Estimates, from a fitted model

ML-estimated enthalpy of formation [eV/atom]
SbCoO3 is -1.5
CaFeSiO4F is -2.9
Cl3La2 is -2.2
Cu2Mg4GeIn4Se13 is -0.8
TiP2 is -0.9
KLiO is -1.6
CdFe(GeO3)2 is -1.8
AuI3 is -0.06
NaLaO2 is -3.0
Eu2Pb2O7 is -2.2
LaSi0.094N0.846 is -1.5
CeBe is -0.07
K2NaNdCl6 is -2.4
Ni2Ge3 is -0.25
TmMg3As3 is -1.0
Mg2CoCl7 is -1.7
InO2 (Fm-3m) is -1.5
MnFe is -0.03
ReSeO4 is -1.2
Rb2Mo3S10 is -0.77
Cs4Cr2PdSe10 is -0.8
GdCl3O9 is -0.77
Sc2B5 is -0.9
Zr3N is -1.1
V2Sn3O8 is -2.1
K2ScPF10 is -3.4
Fe3IrO7 is -1.4
Ba3SiAg4S7 is -1.3
ScO2 is -3.3
NaAs is -0.40
Ni2Pb is 0.04
YSe3 is -1.4